Estimates for ideal, clean interfaces

Compound  Functional  Remark  Work of separation W<sub>sep</sub> [J m⁻²]
R-3m MoB2(01-12) on Pm-3m ThRh3(111)  ML-predicted r²SCAN+rVV10  -  3.97
Hf(0001) on BaO-ended BaZrO3(001) (cubic perovskite structure)  ML-predicted r²SCAN+rVV10  this method failed a lab check: a work of adhesion's change between two substrates  1.23
cubic V<sub>3</sub>Sn(100) on top of orthorhombic TiSi(110)  ML-predicted r²SCAN+rVV10  -  3.98
Pm-3m NbO(100) on Fm-3m TbN(100)  ML-predicted r²SCAN+rVV10  this method failed a lab check: work of separation  2.91